Calculated results with some random noise added

Calculations on the Si monovacancy as a nearest neighbour of P on the Si sublattice in alpha-quartz SiO2 with approximate HSE06 (remark: P_Si–v_Si(-3) may not be converged; v_Si(-4) may not be converged) yield a pair binding energy (P_Si(+1) + v_Si(-4) → P_Si–v_Si(-3)) of 3.73 eV.
Calculations on a nearest-neighbor pair of Sn in place of one Hf atom and Al substituting for Hf in monoclinic HfO2 with approximate HSE06 (remark: the host may rearrange around Al_Hf–Sn_Hf(+1)) yield a +1/0 level relative to the VBM of 0.5 eV.
Calculations on a C_O substitution paired with a H atom at an interstitial site in HfZrO4 [Pc] (an ordered alloy) with approximate HSE06 yield a fixed-charge binding energy for C_O(+2) + H_i(+1) → C_O–H_i(+3) of 0.69 eV.
With approximate HSE06, we obtain for the nearest-neighbour pair of a single H interstitial and the P-on-C substitution in 4H-SiC [P63mc] a pair binding energy for a Fermi level at the conduction band's bottom of 0.97 eV.
Calculations on Zr occupying one La site and the Sr_La substitutional defect on neighbouring sites in hexagonal La2O3 [P-3m1] with approximate HSE06 (remark: a level of Zr_La(0) may be missing) yield a binding energy (positive if they attract) (between neutral defects) of 3.85 eV.
With approximate HSE06, we obtain for Be on the In sublattice adjacent to Cd occupying one In site in zinc-blende InP [F-43m] a pair binding energy (Be_In(-1) + Cd_In(-1) → Be_In–Cd_In(-2)) of -0.62 eV.
Calculations on diffusing C interstitials in the -2 charge state in LiTaO3 [R3c] (rhombohedral) with approximate r2SCAN (remark: The lowest form's or the saddle's largest moves, in the smaller cell and then in HSE06, add up to over 0.8 Å, so HSE06's value is less sure) yield a migration enthalpy (in all three dimensions) of 1.41 eV.
Calculations on the Ta-on-Sn substitution adjacent to a vacant O site in rutile SnO2 with approximate HSE06 yield a neutral-state association energy of -0.31 eV.
With approximate HSE06, we obtain for Mg on B's site next to a vacancy of N in cubic BN a ε(0/-1) above the valence band maximum of 4.56 eV.
With approximate HSE06, we obtain for In on Ga's site next to interstitial Ga in wurtzite GaN (remark: the host may rearrange around In_Ga–Ga_i(-1)) a charge-conserving binding energy for In_Ga(0) + Ga_i(+1) + 2 e⁻ → In_Ga–Ga_i(-1) of 0.3 eV.
Calculations on a nearest-neighbor pair of Zr at a Ga site and Zn substituting for Ga in beta-Ga2O3 [C2/m] with approximate HSE06 yield a pair binding energy for a Fermi level at mid-gap of 0.49 eV.
With approximate HSE06, we obtain for interstitial palladium diffusion in GeO2 [P42/mnm] (rutile, charge 0) an activation energy for migration (along [0 0 1]) of 0.35 eV.
With approximate HSE06, we obtain for a V_S vacancy in 2H-MoS2 a 0/-1 level relative to the VBM of 0.92 eV.
Calculations on rhenium substituting for tungsten next to the selenium vacancy in 2H-WSe2 with approximate HSE06 yield a transition level above valence band (0/-1) of 0.27 eV.
Calculations on Hf_int [+2] in ZrSiO4 [I41/amd] (zircon-type) with approximate r2SCAN (remark: In r2SCAN a form with the displaced host atom further from the guest, or the host further rearranged, lies up to 0.1 eV below the lowest compact form) yield a hopping barrier for long-range diffusion (along [0 0 1]) of 0.35 eV.
Calculations on Re on W's site next to a vacancy of W in tungstenite (WS2) [P63/mmc] with approximate HSE06 (remark: the donor level of Re_W is probably too deep) yield a binding energy, neutral complex from neutral partners of 1.05 eV.
With approximate HSE06, we obtain for C migration by the vacancy mechanism in ZnO [P63mc] (wurtzite, on O's site, paired with a vacancy of O, charge 0) a kinetic barrier to long-range diffusion (in all three dimensions) of 1.59 eV.
Calculations on Si substituting for N and substitutional Si on the N site on neighbouring sites in β-Si3N4 with approximate HSE06 (remark: Si_N–Si_N(-4) may not be converged; some electrons of Si_N–Si_N(-4) may be the host's own) yield a transition level for -2/-4 relative to the VBM of 5.83 eV.
With approximate HSE06, we obtain for C at a site normally held by Al with the Zr-on-Al substitution as its nearest neighbour in α-Al2O3 a binding energy (positive if they attract) (C_Al(+1) + Zr_Al(+1) → C_Al–Zr_Al(+2)) of 0.43 eV.
Calculations on Ga on Zr's site next to Ge on Zr's site in m-ZrO2 with approximate HSE06 yield a binding energy (positive if they attract) (Ga_Zr(-1) + Ge_Zr(0) → Ga_Zr–Ge_Zr(-1)) of 0.27 eV.
With approximate HSE06, we obtain for C in place of one Si atom paired with a vacancy on the Si site in diamond cubic Si [Fd-3m] a E(0/-1) − E_VBM of 0.39 eV.
Calculations on Co_int with charge +1 in Cu2O (cuprite, unpaired electrons: 2) with approximate r2SCAN (remark: The search reached its limit of time before it had tried every likely hop, so a lower path is likelier than usual) yield a migration enthalpy (in all three dimensions) of 0.78 eV.
Calculations on Fe_int in charge state +1 in diamond (unpaired electrons: 1) with approximate r2SCAN yield a migration enthalpy (in all three dimensions) of 1.04 eV.
With approximate HSE06, we obtain for interstitial O next to interstitial O in diamond-cubic Ge [Fd-3m] a binding energy of the neutral pair of 0.23 eV.